A fitted model's guesses (not simulated directly)

ML-r²SCAN+rVV10 with HSE06 band edges predicts that GaP(110) (F-43m) covered by Ag(111) (Fm-3m), coincidence cell 3 (remark: this method failed a lab check) has an electron Schottky barrier of 1.3 eV.